Machine-learning estimates, not calculations

With ML-r2SCAN+rVV10, we obtain for P63/mmc VP(10-10) on F-43m TmNiSb(100) (remark: this method failed a lab check: work of separation) a work of separation per unit area of 2.48 J m-2.
With ML-r2SCAN+rVV10, we obtain for the RbBr (100)/BaCl<sub>2</sub> (100) interface a work of separation per unit area of 0.32 J m-2.